{"compound": "KRbTh2Ag2Se6", "space_group": "P-3, trigonal", "method": "ML-r2SCAN+rVV10 shifted to the HSE06 gap", "ν_d": 8.6}